Estimates for ideal, clean interfaces

| Formula | Functional | Remark | Interfacial work of separation [J m-2] |
|---|---|---|---|
| hexagonal AuSn(10-10)/cubic ThP(100) stack | ML-estimated r²SCAN+rVV10 | - | 1.34 |
| trigonal Ta2N(10-10)/monoclinic MoO2(010) stack | ML-estimated r²SCAN+rVV10 | - | 3.01 |
| P4/mmm FePd(001) on Fd-3m LaNi2(111) | ML-estimated r²SCAN+rVV10 | - | 3.02 |
| orthorhombic YAlO3(001)/cubic K2Pt(110) stack | ML-estimated r²SCAN+rVV10 | - | 0.9 |
| Pm-3m PrCd(110) on Pm-3m AuZn(111) | ML-estimated r²SCAN+rVV10 | - | 2.45 |
| rhombohedral KErTe2(10-11)/cubic KCl(100) stack | ML-estimated r²SCAN+rVV10 | - | 0.24 |
| cubic ZrMo2(110)/cubic CoSi2(110) stack | ML-estimated r²SCAN+rVV10 | - | 5.03 |
| monoclinic TaSb2(20-1)/TaN(11-20) [P-62m] stack | ML-estimated r²SCAN+rVV10 | - | 0.75 |
| cubic FeSi(100)/tetragonal Ba2CaWO6(110) stack | ML-estimated r²SCAN+rVV10 | - | 2.16 |
| TiSi2(111) [Fddd]/tetragonal Ni2B(101) stack | ML-estimated r²SCAN+rVV10 | - | 4.15 |
| trigonal BaMg2P2(0001)/monoclinic ZrMo2O8(20-1) stack | ML-estimated r²SCAN+rVV10 | - | 1.16 |
| R3m NiS(11-20) on Fm-3m InTe(110) | ML-estimated r²SCAN+rVV10 | - | 0.8 |
| Mo(110) deposited on W2B(101) | ML-estimated r²SCAN+rVV10 | this method has passed no lab check, and failed one on pairs that react | 5.49 |
| F-43m GaAs(110) on Pnnm FeSe2(101) | ML-estimated r²SCAN+rVV10 | - | 0.8 |
| Pb(001) deposited on ZrC(001) | ML-estimated r²SCAN+rVV10 | this method has passed no lab check, and failed one on pairs that react | 1.02 |
| monoclinic HgCdO2(100)/tetragonal Cu2CdSnTe4(101) stack | ML-estimated r²SCAN+rVV10 | - | 0.68 |